monoclinic TlRhBr6 [#5] / ML-r²SCAN+rVV10 shifted to the HSE06 gap / predicted excess of the optical onset over the energy gap: 0.215 eV
Rb2Be(SO4)2·2H2O [P21/c] / ML-r²SCAN shifted to the HSE06 gap / predicted excess of the optical onset over the energy gap: 1.152 eV
Mg3ReH7 [P63/mmc] / ML-r²SCAN shifted to the HSE06 gap / predicted excess of the optical onset over the energy gap: 0.289 eV
triclinic RbFeMnS3 [#2] / ML-r²SCAN shifted to the HSE06 gap / predicted excess of the optical onset over the energy gap: 0.075 eV
triclinic CoSb2F12 (cobalt(II) hexafluoroantimonate) [#2] / ML-r²SCAN+U+rVV10 shifted to the HSE06 gap / predicted excess of the optical onset over the energy gap: 0.856 eV
triclinic NaKMo3O10 [#2] / ML-r²SCAN shifted to the HSE06 gap / predicted excess of the optical onset over the energy gap: 0.067 eV
monoclinic K2ZrS3 [#12] / ML-r²SCAN shifted to the HSE06 gap / predicted excess of the optical onset over the energy gap: 0.280 eV
N2H10O3S [P21/c] / ML-r²SCAN+rVV10 shifted to the HSE06 gap / predicted excess of the optical onset over the energy gap: 0.615 eV
monoclinic Ba3PoO6 [#14] / ML-r²SCAN shifted to the HSE06 gap / predicted excess of the optical onset over the energy gap: 0.482 eV
orthorhombic Mg7In14Cu14S36 [#21] / ML-r²SCAN shifted to the HSE06 gap / predicted excess of the optical onset over the energy gap: 0.045 eV
rhombohedral AlSiTe [#166] / ML-r²SCAN+rVV10 shifted to the HSE06 gap / predicted excess of the optical onset over the energy gap: 1.136 eV
monoclinic LaBiSe3 [#11] / ML-r²SCAN+rVV10 shifted to the HSE06 gap / predicted excess of the optical onset over the energy gap: 0.281 eV
trigonal Cs3AtBr2 [#164] / ML-r²SCAN+rVV10 shifted to the HSE06 gap / predicted excess of the optical onset over the energy gap: 0.140 eV
tetragonal CaMoO4 (calcium molybdenum oxide) [#141] / ML-r²SCAN shifted to the HSE06 gap / predicted excess of the optical onset over the energy gap: 0.292 eV
monoclinic Mn(GeF4)2 [#12] / ML-r²SCAN+U+rVV10 shifted to the HSE06 gap / predicted excess of the optical onset over the energy gap: 0.257 eV
tetragonal Mn5Zn15Te4Se12S4 [#82] / ML-r²SCAN+rVV10 shifted to the HSE06 gap / predicted excess of the optical onset over the energy gap: 0.109 eV
triclinic C15H14N2OFe [#2] / ML-r²SCAN+rVV10 shifted to the HSE06 gap / predicted excess of the optical onset over the energy gap: 0.047 eV
rhombohedral BiMn2CuO6 [#146] / ML-r²SCAN+U shifted to the HSE06 gap / predicted excess of the optical onset over the energy gap: 0.265 eV
tetragonal Li4AgBr5 [#79] / ML-r²SCAN+rVV10 shifted to the HSE06 gap / predicted excess of the optical onset over the energy gap: 0.615 eV
monoclinic AgVMoTeO8 [#5] / ML-r²SCAN shifted to the HSE06 gap with spin–orbit coupling / predicted excess of the optical onset over the energy gap: 0.077 eV
C11H11BrTe3S [P-1] / ML-r²SCAN+rVV10 shifted to the HSE06 gap / predicted excess of the optical onset over the energy gap: 0.096 eV
Na2Sr6Mn2Ru2O17 [P63/mmc] / ML-r²SCAN+U shifted to the HSE06 gap / predicted excess of the optical onset over the energy gap: 0.099 eV
Sr2Zn3CuMo2O13 [P213] / ML-r²SCAN+U shifted to the HSE06 gap / predicted excess of the optical onset over the energy gap: 0.047 eV
triclinic C2H7ClN4O4S [#2] / ML-r²SCAN+rVV10 shifted to the HSE06 gap / predicted excess of the optical onset over the energy gap: 0.060 eV
monoclinic Na2Y2CeS6 [#12] / ML-r²SCAN+rVV10 shifted to the HSE06 gap / predicted excess of the optical onset over the energy gap: 0.259 eV
monoclinic MgGa2GeO6 [#15] / ML-r²SCAN shifted to the HSE06 gap / predicted excess of the optical onset over the energy gap: 0.170 eV
monoclinic KZnAsO3 [#11] / ML-r²SCAN+rVV10 shifted to the HSE06 gap / predicted excess of the optical onset over the energy gap: 0.148 eV
monoclinic Cd2Sb3Br [#15] / ML-r²SCAN+rVV10 shifted to the HSE06 gap / predicted excess of the optical onset over the energy gap: 0.385 eV
monoclinic NaMg3(HTaO4)2(TaO4) [#15] / ML-r²SCAN shifted to the HSE06 gap / predicted excess of the optical onset over the energy gap: 0.159 eV
trigonal La3RePb2O9 [#164] / ML-r²SCAN+rVV10 shifted to the HSE06 gap / predicted excess of the optical onset over the energy gap: 0.129 eV
monoclinic WOI3 [#14] / ML-r²SCAN+U+rVV10 shifted to the HSE06 gap / predicted excess of the optical onset over the energy gap: 0.139 eV
tetragonal Po3Te2Se3O [#113] / ML-r²SCAN+rVV10 shifted to the HSE06 gap / predicted excess of the optical onset over the energy gap: 0.243 eV